Crystal & Symmetry & Method & SOC-induced spin-splitting parameter α (conduction band) [eV Å] \\
\hline
CuS$_2$I & P2$_1$/c, monoclinic & ML-r2SCAN + spin-orbit coupling & 0.0000 \\
Ca$_3$Mg$_{30}$ZrZn$_2$O$_{37}$ & I4/m, tetragonal & ML-r2SCAN + spin-orbit coupling & 0.0000 \\
K$_3$AgSn$_3$O$_8$ & P2$_1$/m, monoclinic & ML-r2SCAN + spin-orbit coupling & 0.0000 \\
C$_6$H$_{13}$InO$_3$ & P1, triclinic & ML-r2SCAN + spin-orbit coupling & 0.0724 \\
LaI$_2$F & C2/m, monoclinic & ML-r2SCAN + spin-orbit coupling & 0.0000 \\
Ba$_2$In$_2$SiTe$_8$Pb$_2$ & R$\bar{3}$, rhombohedral & ML-r2SCAN + spin-orbit coupling & 0.0001 \\
P$_{17}$H$_{12}$BrSeO & P$\bar{1}$, triclinic & ML-r2SCAN + spin-orbit coupling & 0.0000 \\
Ba$_2$(HF)$_3$(AsF$_6$)(AlF$_4$)$_2$F & P6$_3$/mmc, hexagonal & ML-r2SCAN + spin-orbit coupling & 0.0000 \\